All values below are estimates from a machine-learned model of what the named method would give, not calculations or measurements. Some random noise has been added.

Here the dopant segregation energy for the C interstitial placed at the Li (bcc)-on-Ge(111) interface (remark: an idealized interface) is given by ML-predicted r2SCAN as -2.5 eV.
ML-predicted r2SCAN dopant segregation energy (best interface site relative to the semiconductor interior, negative if the interface is preferred) for an extra Ta atom between lattice sites at the interface of Sr5Ge3 on Ge(110) (remark: an idealized interface): -2.5 eV.
For a single Cu interstitial at the interface between amorphous Al0.9Mg0.1O1.45 and SiGe(001) (remark: an idealized interface; a learned potential made the glass), the ML-predicted r2SCAN bulk-to-interface transfer energy (dopant energy at the best interface site minus that in the semiconductor) is -0.7 eV.
For the interface segregation energy (referenced to the dopant inside the semiconductor, negative if the best interface site attracts it) for an interstitial Zr atom where NiZn (relaxed from COD 1538139) meets Si(001) (remark: an idealized interface), the ML-predicted r2SCAN value is -2.41 eV.
We report the ML-predicted r2SCAN best-site segregation energy for a single P atom replacing Ge sitting between the WGe2 film and the Ge(111) surface (remark: an idealized interface) as about -1.6 eV.
